Surrogate-model predictions for possibly hypothetical materials

We ran ML-r2SCAN+rVV10 with HSE06 band edges on Au on Cs's site in CsScSiS4 [P21/m] (in the growth that favours it most) (remark: further charges may be stable) and found that its formation energy with Fermi level at valence band top (charge +2) is 0.4 eV.

We ran ML-DFT-r2SCAN on Na$_{2}$LaHoTe$_{2}$O$_{2}$ [Pmm2, no. 25] and found that its vibrational free energy (298 K) is -22 meV/atom.